Estimates, from a fitted model

For each compound: ML-estimated thermal conductivity [W/(m K)]; ML-estimated average atomic volume [Å³ per atom]; ML-estimated shear modulus [gigapascals]; ML-estimated Debye temperature Θ_D [K]
Gd2.98Pb0.02Fe5O12 is 4.49, 12.10, 70, 490
Na1 Sb1 Ta1 is 5.3, 23.6, 25.4, 200
Bi<sub>1.24</sub>Sb<sub>0.76</sub>Te<sub>0.4</sub>Se<sub>2.6</sub> is 0.69, 28.5, 20.1, 180
In1 Mn3 Sr3 is 1.36, 29.4, 17.7, 200
Sb1 Se3 Tb1 is 0.75, 25.9, 21.4, 200
Cl3 I6 Rb3 Sb2 is 0.302, 40.5, 6.8, 130
Pd1 S8 Sn3 is 4.48, 21.9, 23.8, 250
monoclinic Al1 Ba3 Sb3 (P2<sub>1</sub>/c, monoclinic) is 0.87, 38.0, 17.7, 180